Surrogate-model predictions

We ran estimated HSE06 on the (Cu_Hf–P_Hf) defect complex in ferroelectric orthorhombic hafnium dioxide (remark: shallow levels aren't counted) and found that its (0/-1) charge transition level below the CBM is 4.31 eV.